Estimated by a model fitted to DFT

{"formula": "monoclinic HfO2", "sg": "P21/c", "case": "one Ti atom in place of a host Hf atom in the first coordination shell of a single Co interstitial", "xc": "surrogate HSE06", "remark": "shallow levels aren't counted", "+2/+1 charge-state transition energy above the VBM [eV]": 2.73}